Machine-learning estimates for possibly hypothetical materials.

* Ho4Sc6Te3SeS2 (R3m): ML-r²SCAN+rVV10 (remark: 4f levels left out) predicted energy band gap 0.00 eV
* Dy6TlPb2N3 (Cmmm, #65): ML-DFT-r2SCAN shear modulus G 55 GPa
* cubic RbCl(110) on a cubic KH(110) substrate: ML-r²SCAN+rVV10 with HSE06 band edges VBO (RbCl relative to KH) -2.49 eV
* TiSiSe4 (Cmc21): ML-r²SCAN+rVV10 (remark: without LO-TO splitting) highest-frequency Γ mode without LO–TO splitting 453 cm^-1
* I4/mmm Sr4P2O(001) on F-43m BeS(100): ML-r²SCAN+rVV10 with HSE06 band edges VBO (Sr4P2O relative to BeS) 1.35 eV
* melt-quenched amorphous Si0.41Al0.39Ga0.2O1.71: ML-r²SCAN+rVV10 (remark: a learned potential made the glass) energy of formation from the elements -2.83 eV/atom
* YSc2HfP4 (P2/m, #10), (301) surface plane: ML-RPBE energy of adsorption of CO (GGA-RPBE) -0.54 eV
* Sm6Y12U2SO36 (R-3, #148), interstitial O (O_i): ML-DFT-HSE06 (remark: further charges may be stable; 4f levels left out) (+/0) thermodynamic transition level above the valence band edge 0.73 eV
* DyTiPt6 (Fm-3m, #225): ML-DFT-r2SCAN ρ(300 K) 14.7 micro-ohm cm
* Ca2Rh21Si6 (Fm-3m): ML-DFT-r2SCAN ρ(300 K) 38.9 micro-ohm cm
* Sr2MgSb2O6 (C2/c, #15): ML-DFT-r2SCAN K_0 60 GPa
* Mn2Ni5Zn2 (C2/m): ML-DFT-r2SCAN enthalpy of formation -0.18 eV/atom
* Rb2Te3 (Pnma, #62), Br substituting for Te (Br_Te): ML-r²SCAN+rVV10 with HSE06 band edges (remark: further charges may be stable) (+/0) thermodynamic transition level above the valence band edge 0.54 eV
* BaRh2Be2 (P2_1/c, #14), neutral vacancy on the Rh sublattice (V_Rh), Rh-rich conditions: ML-DFT-r2SCAN ΔE_f 2.02 eV
* SiFeGaO4 (Imma, #74): ML-r²SCAN+U (remark: without LO-TO splitting) highest-frequency Γ mode without LO–TO splitting 872 cm^-1
* SrAgAu2Ga2 (P-3m1, #164): ML-DFT-r2SCAN predicted energy band gap 0.00 eV
* La2NbVS8 (P4/nbm, #125): ML-r²SCAN+rVV10 enthalpy of formation -1.55 eV/atom
* W2SeS3 (Pm), (011) surface, from the bulk band edges: ML-r²SCAN+rVV10 ionization energy 5.15 eV
* ScNi4Cu (F-43m, #216): ML-DFT-r2SCAN plasma energy 3.76 eV
* Sr(111) on LaScO3(100) (orthorhombic perovskite structure): ML-r²SCAN+rVV10 (remark: this method failed a lab check) ideal work of separation 0.95 J m-2
* C14H14O2S2 (C2/c): ML-DFT-r2SCAN ε(0) 3.97
* AgHgAlF6 (P-31c, #163): ML-DFT-r2SCAN hole effective mass m_p* 7.6 m_e
* La2Mg3ZnTe6S (R3m, #160), temperature: 300: ML-r²SCAN+rVV10 κ_L (avg., isotopically pure, 300 K, r2SCAN-BTE) 1.85 W/mK
* Na2LiSi3 (C2/c, #15), Na diffusion via vacancies, path: the easiest: ML-r²SCAN on a learned potential's paths migration barrier 0.32 eV
* Ba3Ti25Fe2O28 (P2_1/m, #11): ML-DFT-PBEsol ρ(300 K) 110 micro-ohm cm
* NiPtHfO6 (P4_2nm, #102): ML-r²SCAN+U hole effective mass m_p* 3.8 m_e
* CuAl5Se8 (F-43m, #216): ML-DFT-r2SCAN ε(0) 11.7
* melt-quenched amorphous Sn0.69Ge0.31O2: ML-r²SCAN+rVV10 (remark: a learned potential made the glass) Young's modulus 105 GPa
* VNi4Ir (C2/m, #12): ML-PBEsol with spin–orbit coupling ρ(300 K) 24.9 micro-ohm cm
* Ta2P (Pnnm), (110) surface: an ML model of the study of adsorption in HSE06+D4 (starting from r²SCAN's structures) HCOO adsorption energy (HSE06+D4) -3.44 eV
* CaTiOSe2 (C2/m, #12): ML-DFT-HSE06 predicted energy band gap 0.65 eV
* BaSmY2F11 (Cmce, #64): ML-DFT-r2SCAN hole effective mass m_p* 7.6 m_e